Surrogate-model predictions for known or invented materials

When Fe76Ba7Co10B7 glass is calculated with ML-r2SCAN (remark: a learned potential made the glass; the modulus is about 15% above a fully relaxed glass's), the E is 98 GPa.